Learned estimates of DFT results:

ML-r²SCAN+rVV10 with HSE06 band edges predicts that the tetragonal PdS(110)/tetragonal SnO$_2$(110) heterointerface has a VBM of PdS relative to SnO$_2$ of 1.89 eV.

ML-r²SCAN+rVV10 with HSE06 band edges predicts that the trigonal SiO$_2$(10$\bar{1}$0)/tetragonal BaSrTi$_2$O$_6$(110) [perovskite (100)] heterointerface has a VBM of SiO$_2$ relative to BaSrTi$_2$O$_6$ of -1.39 eV.